Output of a DFT surrogate for known or invented materials:

## ScPd5P (P4/mmm), (112)-oriented surface
ML-RPBE results
DFT-RPBE adsorption energy E_ads of O: 0.1 eV

## W3Nb/amorphous hafnium oxide stack
ML-DFT-r2SCAN results
remark: a learned potential made the glass
work of separation W_sep without relaxation: 3.1 J/m²

## amorphous Se56Al28Ta16 oxide
ML-DFT-r2SCAN results
remark: a learned potential made the glass
estimated bandgap with tail states: 3.3 eV

## La4Zn2GeAl (R-3m)
ML-DFT-r2SCAN results
bare plasma frequency ω_pl: 2.7 eV